ML-r²SCAN gives NaAg3Pa4O12 (space group Im-3) a m$_{e}$* of 2.02 mₑ. ML-r²SCAN gives Gd$_{2}$P$_{4}$SnZn (space group I$\bar{4}$2m, #121) a m$_{e}$* of 0.43 mₑ. ML-r2SCAN+U gives CrNbO$_{6}$Sc (space group P$\bar{3}$1c, #163) a m$_{e}$* of 2.41 mₑ. ML-r²SCAN gives VO(AsO$_{4}$) (vanadyl arsenate) (space group Pnma, #62) a m$_{e}$* of 4.2 mₑ. ML-r2SCAN+rVV10 gives CdGe$_{20}$H$_{18}$N$_{8}$S$_{4}$ (space group P$\bar{1}$, #2) a m$_{e}$* of 1.02 mₑ. ML-r2SCAN+U gives CoO$_{12}$Ta$_{4}$ (space group P2$_{1}$, #4) a m$_{e}$* of 9.4 mₑ. ML-r²SCAN predicts that Rb2Na2Mg3F10 (space group P-1) has a m$_{e}$* of 0.55 mₑ. ML-r2SCAN+rVV10 predicts that KO$_{2}$Sn (space group P2$_{1}$/c, #14) has a m$_{e}$* of 1.07 mₑ. ML-r²SCAN gives AlAs$_{3}$FeP (space group C2, #5) a m$_{e}$* of 1.72 mₑ. ML-r2SCAN+U gives Mg3Fe6Mo2O16 (space group P-1) a m$_{e}$* of 6.9 mₑ. ML-r²SCAN predicts that O$_{9}$V$_{2}$Zr$_{2}$ (space group C2/m, #12) has a m$_{e}$* of 2.15 mₑ. ML-r2SCAN+U gives Ba2Sr4La3Co3O15 (space group Cm) a m$_{e}$* of 13.4 mₑ. ML-r²SCAN gives Ba$_{5}$Li$_{4}$O$_{13}$Sn$_{3}$ (space group Cmcm, #63) a m$_{e}$* of 0.48 mₑ. ML-r²SCAN gives Cd$_{4}$Ga$_{6}$Se$_{3}$Te$_{11}$ (space group P1, #1) a m$_{e}$* of 0.271 mₑ. ML-r2SCAN+rVV10 gives C18H13ClN2O2 (space group C2/m) a m$_{e}$* of 6.2 mₑ. ML-r2SCAN+rVV10 predicts that LiNaTe$_{2}$Tl$_{2}$ (space group Cc, #9) has a m$_{e}$* of 0.44 mₑ. ML-r2SCAN+U gives Cr$_{15}$NiO$_{44}$Ta$_{2}$Zn$_{2}$ (space group R$\bar{3}$, #148) a m$_{e}$* of 13.4 mₑ. ML-r2SCAN+rVV10 gives Br$_{20}$Cd$_{3}$K$_{2}$Pb$_{6}$ (space group P$\bar{3}$, #147) a m$_{e}$* of 0.88 mₑ. ML-r2SCAN+rVV10 predicts that LaNa$_{2}$Te$_{4}$Y (space group P2/m, #10) has a m$_{e}$* of 0.52 mₑ. ML-r2SCAN+rVV10, without spin-orbit coupling, over all directions gives Sc2Sb2S3O3 (space group Pbcn) a m$_{e}$* of 0.64 mₑ. ML-r2SCAN+rVV10 predicts that P$_{2}$Sr (space group P$\bar{3}$, #147) has a m$_{e}$* of 0.68 mₑ. ML-r2SCAN+rVV10 gives B$_{14}$C$_{20}$N$_{6}$PdS$_{4}$ (space group P$\bar{1}$, #2) a m$_{e}$* of 1.03 mₑ. ML-r²SCAN gives Cu$_{6}$Ge$_{2}$MgNi$_{2}$S$_{13}$Sb$_{2}$ (space group P2$_{1}$, #4) a m$_{e}$* of 3.7 mₑ. ML-r2SCAN+rVV10 predicts that BrI$_{4}$Li$_{5}$ (space group P3m1, #156) has a m$_{e}$* of 0.43 mₑ. ML-r²SCAN gives O$_{64}$Si$_{31}$V (space group C2, #5) a m$_{e}$* of 27.4 mₑ. ML-r2SCAN+rVV10 predicts that GeNTe (space group C2/m, #12) has a m$_{e}$* of 0.246 mₑ. ML-r2SCAN+rVV10 gives Cl$_{5}$Cs$_{4}$I$_{10}$Na$_{9}$Rb$_{2}$ (space group R$\bar{3}$, #148) a m$_{e}$* of 0.37 mₑ. ML-r²SCAN predicts that F$_{11}$K$_{3}$Mg$_{2}$MnSn (space group P$\bar{3}$m1, #164) has a m$_{e}$* of 1.65 mₑ. ML-r2SCAN+U predicts that Li4CrCo4Cu2O11 (space group Pnma) has a m$_{e}$* of 5.2 mₑ. ML-r²SCAN gives C$_{18}$F$_{10}$OS (space group P$\bar{1}$, #2) a m$_{e}$* of 3.7 mₑ. ML-r2SCAN+rVV10 gives C$_{14}$H$_{9}$F$_{3}$O$_{3}$ (space group P2$_{1}$, #4) a m$_{e}$* of 8.1 mₑ. ML-r2SCAN+rVV10 gives LiSeH·H$_{2}$O (space group C2/m, #12) a m$_{e}$* of 0.44 mₑ.